ML-r2SCAN0 predicts that ScAl2F9 (P-3m1) has a clamped-ion dielectric permittivity ε(∞) of 1.9.
ML-HSE06, on the structure from r2SCAN+rVV10 predicts that tin molybdenum rhenium selenide (SnMo3Re3Se8) (R3, rhombohedral) has an ε∞ (HSE06) of 16.
ML-HSE06 gives MgSiF6 (P-1) a clamped-ion dielectric permittivity ε(∞) of 1.9.
ML-r2SCAN predicts that strontium bismuth vanadium oxide (Sr2BiV3O11) (P-1, triclinic) has a clamped-ion dielectric permittivity ε(∞) of 4.1.
ML-r2SCAN predicts that sodium barium phosphide (NaBaP) (P4/mbm, tetragonal) has an electronic contribution to the dielectric constant from r2SCAN of 7.6.
ML-r2SCAN0 predicts that tin niobium oxide (SnNb2O7) (Cc, monoclinic) has a clamped-ion dielectric permittivity ε(∞) of 4.3.
ML-r2SCAN+U and HSE06 gives K2VF5·H2O (C2/c) a clamped-ion dielectric permittivity ε(∞) of 2.1.
ML-r2SCAN predicts that MgV2Te2O10 (P-1, triclinic) has a clamped-ion dielectric permittivity ε(∞) of 5.3.
ML-r2SCAN gives KScHBP2O9 (P-1) a clamped-ion dielectric permittivity ε(∞) of 2.6.
ML-r2SCAN gives CdAl2S4 (cadmium thioaluminate) (Cmcm, orthorhombic) an electronic contribution to the dielectric constant from r2SCAN of 4.7.
ML-HSE06, on the structure from r2SCAN+U gives BaCo(SO4)2 (C2/m) a clamped-ion dielectric permittivity ε(∞) of 2.6.
ML-r2SCAN gives AgZnGaS3 (Cc) an electronic contribution to the dielectric constant from r2SCAN of 6.0.